Predictions of a model fitted to DFT for materials that may not exist.

When Hf(10-10) deposited on TiP2S6(100) is calculated with ML-r2SCAN+rVV10 with HSE06 band edges (remark: this method failed a lab check), the Schottky barrier to the conduction band is 0.53 eV.
When beryllium phosphorus nitride (BeP2N4) (space group R-3) is calculated with ML-r2SCAN, the hole effective mass is 1.30 mₑ.